Approximate values from a learned model for known or invented materials (not first-principles results)

[ML-r2SCAN] Ni12Si7Zr2 (P-6): average volume per atom = 12.1 Å^3/atom
[ML-r²SCAN+rVV10] Cu2InCe3 (Cc): minimum unscreened plasma frequency = 1.33 eV